crystal	method	result
monoclinic yttrium oxyorthogermanate (201̄) on trigonal silica(101̄0)	ML-r2SCAN+rVV10 with HSE06 band edges	hole barrier from Y₂GeO₅ into SiO₂ 1.16 eV
orthorhombic platinum tetrafluoride (010) on rhombohedral lanthanum aluminate (101̄1), lattice match 4	ML-r2SCAN+rVV10 with HSE06 band edges	hole barrier from PtF₄ into LaAlO₃ -0.63 eV
trigonal BaMg₂As₂(0001) on cubic indium phosphide (110)	ML-r2SCAN+rVV10 with HSE06 band edges	hole barrier from BaMg₂As₂ into InP 0.10 eV
I41/a SrMoO4(001) on F-43m AlP(100)	ML-r2SCAN+rVV10 with HSE06 band edges	hole barrier from SrMoO₄ into AlP -3.81 eV
Fm-3m LiI(100) on Pnma Sr3GeO(010)	ML-r2SCAN+rVV10 with HSE06 band edges	hole barrier from LiI into Sr₃GeO -3.94 eV
I4/mmm Bi2O2Se(112) on P42/mnm SnO2(101)	ML-r2SCAN+rVV10 with HSE06 band edges	hole barrier from Bi₂O₂Se into SnO₂ 2.25 eV
cubic cadmium sulfide (100) on cubic magnesium ditelluride (100)	ML-r2SCAN+rVV10 with HSE06 band edges	hole barrier from CdS into MgTe₂ -1.13 eV
P63/mmc LiNbO2(0001) on F-43m ZnTe(111)B	ML-r2SCAN+rVV10 with HSE06 band edges	hole barrier from LiNbO₂ into ZnTe 0.65 eV
hexagonal lithium phosphide (101̄0) on tetragonal InGaAs₂(100) [zincblende (110)]	ML-r2SCAN+rVV10 with HSE06 band edges	hole barrier from Li₃P into InGaAs₂ -0.28 eV
P2/c ZnWO4(010) on F-43m InP(111)A, fit 3	ML-r2SCAN+rVV10 with HSE06 band edges	hole barrier from ZnWO₄ into InP -3.11 eV
rhombohedral sodium azide (011̄2) on gallium selenide (0001) (P6₃/mmc)	ML-r2SCAN+rVV10 with HSE06 band edges	hole barrier from NaN₃ into GaSe -0.52 eV
Nowotny–Juza lithium zinc phosphide (110) on orthorhombic InGaN₂(100) [wurtzite (11-20)]	ML-r2SCAN+rVV10 with HSE06 band edges	hole barrier from LiZnP into InGaN₂ 0.91 eV